Machine-learning estimates, not calculations

crystal & functional & remark & work of separation [J/m²] \\
\hline
fcc Th (111) on a trigonal IrGe4 (0001) substrate & ML-r²SCAN+rVV10 & - & 3.15 \\
trigonal AgScSe2 (10-12) on a hexagonal BaAgP (10-12) substrate & ML-r²SCAN+rVV10 & - & 1 \\
P21/m ZrTe3(001) on P4/nmm AgLaOS(001) & ML-r²SCAN+rVV10 & this method failed a lab check: work of separation & 0.85 \\
tetragonal NbPd3 (001) on a cubic CsPbF3 (100) substrate & ML-r²SCAN+rVV10 & this method failed a lab check: work of separation & 1.28 \\
tetragonal CrO2 (110) on a tetragonal Ta2Se (001) substrate & ML-r²SCAN+rVV10 & - & 0.86 \\
Cmcm HfGe2(010) on Fm-3m Au(100) & ML-r²SCAN+rVV10 & - & 2.7 \\
I-42d CuInS2(110) on P-4m2 Ga2AsP(100) [zincblende (110)] & ML-r²SCAN+rVV10 & - & 1.63 \\
rutile RuO2 (110) on a cubic LuNiSb (110) substrate & ML-r²SCAN+rVV10 & this method failed a lab check: work of separation & 2.72 \\
hexagonal CaIn2P2 (10-10) on a cubic TiCoSb (110) substrate & ML-r²SCAN+rVV10 & - & 1.44 \\
tetragonal PaAs2 (001) on a cubic ScPd3 (111) substrate & ML-r²SCAN+rVV10 & - & 2.45 \\
rhombohedral Cs2O (10-14) on a cubic TiPtGe (100) substrate & ML-r²SCAN+rVV10 & - & 1.11 \\
P63/mmc PtSb(10-10) on Pnma TiB(101) & ML-r²SCAN+rVV10 & - & 3.4 \\
TiO2 (100) (P42/mnm) on a cubic Cu3VS4 (110) substrate & ML-r²SCAN+rVV10 & - & 0.68 \\
cubic ZrB12 (100) on a CsCl-type NdZn (100) substrate & ML-r²SCAN+rVV10 & - & 3.77 \\
WC-terminated W2C (110) (ζ-Fe2N structure)–Al (001) interface & ML-r²SCAN+rVV10 & this method has passed no lab check, and failed one on pairs that react & 3.35 \\
cubic C (110) on a cubic RbI (110) substrate & ML-r²SCAN+rVV10 & - & 0.36 \\